Output of a DFT surrogate for materials that may not exist (not calculations):

ML-r2SCAN with HSE06's shift gives 65.9HfO$_2$-22La$_2$O$_3$-12.2TiO$_2$ glass (mol%) (remark: a learned potential made the glass; this method failed a lab check) an estimated Tauc gap of 4.6 eV.

ML-r2SCAN with HSE06's shift gives 69.6HfO$_2$-24.2B$_2$O$_3$-6.2CaO glass (mol%) (remark: a learned potential made the glass; this method failed a lab check) an estimated Tauc gap of 5.8 eV.

ML-r2SCAN with HSE06's shift gives As$_{56}$Sb$_{13}$Ge$_4$Te$_{27}$ glass (remark: a learned potential made the glass; this method failed a lab check) an estimated Tauc gap of 0.6 eV.

ML-r2SCAN with HSE06's shift gives 52P$_2$O$_5$-48Al$_2$O$_3$ glass (mol%) (remark: a learned potential made the glass; this method failed a lab check) an estimated Tauc gap of 7.1 eV.

ML-r2SCAN with HSE06's shift predicts that amorphous Sb21Si28Bi11Te40 (remark: a learned potential made the glass; this method failed a lab check) has an estimated Tauc gap of 0.7 eV.

ML-r2SCAN with HSE06's shift gives amorphous Si84C8Al8 oxide (remark: a learned potential made the glass; this method failed a lab check) an estimated Tauc gap of 7.5 eV.

ML-r2SCAN with HSE06's shift gives Hf$_{0.55}$Al$_{0.45}$O$_{1.142}$N$_{0.422}$ glass (remark: a learned potential made the glass; this method failed a lab check) an estimated Tauc gap of 4.0 eV.

ML-r2SCAN with HSE06's shift predicts that Si$_{43}$Ge$_{11}$Se$_{46}$ glass (remark: a learned potential made the glass; this method failed a lab check) has an estimated Tauc gap of 1.6 eV.

ML-r2SCAN with HSE06's shift gives B$_{0.59}$W$_{0.34}$Ti$_{0.07}$O$_{1.538}$N$_{0.338}$ glass (remark: a learned potential made the glass; this method failed a lab check) an estimated Tauc gap of 3.7 eV.

ML-r2SCAN with HSE06's shift gives 39.9Bi$_2$O$_3$-60.1PbO glass (mol%) (remark: a learned potential made the glass; this method failed a lab check) an estimated Tauc gap of 2.8 eV.

ML-r2SCAN with HSE06's shift predicts that 63.9SrO-21.8Ta$_2$O$_5$-14.3Nb$_2$O$_5$ glass (mol%) (remark: a learned potential made the glass; this method failed a lab check) has an estimated Tauc gap of 4.9 eV.

ML-r2SCAN with HSE06's shift predicts that amorphous Ge33As21Se46 (remark: a learned potential made the glass; this method failed a lab check) has an estimated Tauc gap of 1.1 eV.

ML-r2SCAN with HSE06's shift gives Si$_{0.88}$Ca$_{0.12}$O$_{1.511}$N$_{0.246}$ glass (remark: a learned potential made the glass; this method failed a lab check) an estimated Tauc gap of 6.0 eV.

ML-r2SCAN with HSE06's shift gives amorphous Si84Ba10Ni6 oxide (remark: a learned potential made the glass; this method failed a lab check) an estimated Tauc gap of 5.8 eV.

ML-r2SCAN with HSE06's shift gives glassy Ge$_{12}$Ta$_{84}$As$_4$ (remark: a learned potential made the glass; this method failed a lab check) an estimated Tauc gap of 2.8 eV.

ML-r2SCAN with HSE06's shift gives amorphous Sr47Co35Al9Y9 oxide (remark: a learned potential made the glass; this method failed a lab check) an estimated Tauc gap of 4.0 eV.

ML-r2SCAN with HSE06's shift predicts that amorphous Si76Ti14B10 oxynitride with 49% N (remark: a learned potential made the glass; this method failed a lab check) has an estimated Tauc gap of 3.5 eV.

ML-r2SCAN with HSE06's shift predicts that amorphous Sb32Ga11Te57 (remark: a learned potential made the glass; this method failed a lab check) has an estimated Tauc gap of 0.7 eV.

ML-r2SCAN with HSE06's shift gives Ge$_{28}$In$_7$Si$_{65}$ glass (remark: a learned potential made the glass; this method failed a lab check) an estimated Tauc gap of 1.0 eV.

ML-r2SCAN with HSE06's shift predicts that amorphous H41Si40Ge11Zr8 oxide (remark: a learned potential made the glass; this method failed a lab check) has an estimated Tauc gap of 6.0 eV.

ML-r2SCAN with HSE06's shift predicts that 75.5HfO$_2$-18.1ZrO$_2$-6.4La$_2$O$_3$ glass (mol%) (remark: a learned potential made the glass; this method failed a lab check) has an estimated Tauc gap of 5.4 eV.

ML-r2SCAN with HSE06's shift gives As$_{13}$Ge$_8$Se$_{45}$S$_{34}$ glass (remark: a learned potential made the glass; this method failed a lab check) an estimated Tauc gap of 1.9 eV.

ML-r2SCAN with HSE06's shift gives Sb$_{32}$S$_{40}$Ba$_{28}$ glass (remark: a learned potential made the glass; this method failed a lab check) an estimated Tauc gap of 1.7 eV.

ML-r2SCAN with HSE06's shift gives amorphous Y63Fe37 oxide (remark: a learned potential made the glass; this method failed a lab check) an estimated Tauc gap of 4.3 eV.